Neural-network predictions for real and hypothetical materials (not first-principles results)

formula; system; functional; enthalpy of dissolution of the solute from its elemental form [eV]
bcc Nb; isolated Sc impurity; ML-DFT (r2SCAN); 0.56